Estimated by a model fitted to DFT

PtSn<sub>2</sub>(110) grown on RuO<sub>2</sub>(100)
functional: estimated r²SCAN+rVV10
work of separation: 1.23 J/m²

Pb(111) coating on fluorite-type CdF<sub>2</sub>(111)
functional: estimated r²SCAN+rVV10
remark: this method failed a lab check: a work of adhesion's change between two substrates
work of separation: 0.57 J/m²

Fm-3m NaH(100) on Fd-3m La2Sn2O7(100)
functional: estimated r²SCAN+rVV10
work of separation: 1.36 J/m²

SrMg(110) grown on Tc(0001)
functional: estimated r²SCAN+rVV10
work of separation: 2.4 J/m²

C2/m CoGe(100) on R-3m Y2C(10-14)
functional: estimated r²SCAN+rVV10
work of separation: 3.25 J/m²

Be(10-10) grown on Cu<sub>3</sub>Au(111)
functional: estimated r²SCAN+rVV10
work of separation: 3.4 J/m²

Ge(110) grown on KYS<sub>2</sub>(0001)
functional: estimated r²SCAN+rVV10
work of separation: 0.25 J/m²

ScSe(100) grown on PaAs(100)
functional: estimated r²SCAN+rVV10
work of separation: 0.94 J/m²

Y<sub>2</sub>C<sub>3</sub>(110) grown on LaInO<sub>3</sub>(100)
functional: estimated r²SCAN+rVV10
remark: this method failed a lab check: work of separation
work of separation: 2.95 J/m²

Ba<sub>3</sub>P<sub>4</sub>(010) grown on CaI<sub>2</sub>(0001)
functional: estimated r²SCAN+rVV10
work of separation: 0.25 J/m²

Aem2 Ta3S2(010) on P63mc ZnO(11-20)
functional: estimated r²SCAN+rVV10
remark: this method failed a lab check: work of separation
work of separation: 0.43 J/m²

Ta<sub>5</sub>B<sub>6</sub>(010) grown on Co<sub>2</sub>MnSi(110)
functional: estimated r²SCAN+rVV10
work of separation: 4.99 J/m²

MgB<sub>7</sub>(001) grown on MoSe<sub>2</sub>(0001)
functional: estimated r²SCAN+rVV10
work of separation: 0.48 J/m²

YB<sub>12</sub>(110) grown on Li<sub>2</sub>Te(110)
functional: estimated r²SCAN+rVV10
remark: this method failed a lab check: work of separation
work of separation: 1.03 J/m²

Nb<sub>3</sub>Se<sub>4</sub>(10-10) grown on VB(010)
functional: estimated r²SCAN+rVV10
work of separation: 2.42 J/m²

Mo<sub>3</sub>Si(110) grown on ZnSe(110)
functional: estimated r²SCAN+rVV10
remark: this method failed a lab check: work of separation
work of separation: 2.21 J/m²

R-3m RbSmO2(10-14) on Pm-3m KMgF3(110)
functional: estimated r²SCAN+rVV10
work of separation: 0.61 J/m²

TaIr<sub>3</sub>(111) grown on trigonal SiO<sub>2</sub>(10-10)
functional: estimated r²SCAN+rVV10
remark: this method failed a lab check: work of separation
work of separation: 3.06 J/m²

YH<sub>2</sub>(110) grown on Ta(110)
functional: estimated r²SCAN+rVV10
work of separation: 2.15 J/m²

Ni<sub>3</sub>P(110) grown on RuAl(111)
functional: estimated r²SCAN+rVV10
work of separation: 3.87 J/m²

BaMoO<sub>3</sub>(100) grown on cubic GaN(100)
functional: estimated r²SCAN+rVV10
remark: this method failed a lab check: work of separation
work of separation: 3.05 J/m²

CuPd(110) coating on anti-CdI2-type Nb<sub>2</sub>C(0001)
functional: estimated r²SCAN+rVV10
remark: this method has passed no lab check, and failed one on pairs that react
work of separation: 4.65 J/m²

Pm-3m YPd3(110) on P6222 NbSi2(10-10)
functional: estimated r²SCAN+rVV10
work of separation: 3.77 J/m²

P21/m Ta2Se3(10-1) on I41/a AgTcO4(101)
functional: estimated r²SCAN+rVV10
remark: this method failed a lab check: work of separation
work of separation: 0.64 J/m²

Cd(0001) on Sn-ended Zr2SnC(0001) (211 MAX structure)
functional: estimated r²SCAN+rVV10
remark: this method has passed no lab check, and failed one on pairs that react
work of separation: 1.3 J/m²

Hf<sub>2</sub>Ge(101) grown on HfTe<sub>2</sub>(0001)
functional: estimated r²SCAN+rVV10
work of separation: 0.92 J/m²

Pmmn Cu3Ge(100) on R-3c Ga2O3(0001)
functional: estimated r²SCAN+rVV10
remark: this method failed a lab check: work of separation
work of separation: 0.98 J/m²

Si(110) grown on YPtSb(110)
functional: estimated r²SCAN+rVV10
work of separation: 2.07 J/m²

Pd<sub>3</sub>Sn(111) grown on SnNb<sub>2</sub>O<sub>6</sub>(100)
functional: estimated r²SCAN+rVV10
remark: this method failed a lab check: work of separation
work of separation: 1.06 J/m²

Ir(100) grown on MgGeAs<sub>2</sub>(110)
functional: estimated r²SCAN+rVV10
remark: this method failed a lab check: work of separation
work of separation: 3.84 J/m²

P63/mmc Tc(10-10) on P-6m2 MoC(10-10)
functional: estimated r²SCAN+rVV10
work of separation: 5.31 J/m²

VN(100) grown on rhombohedral BaTiO<sub>3</sub>(11-20)
functional: estimated r²SCAN+rVV10
remark: this method failed a lab check: work of separation
work of separation: 1.08 J/m²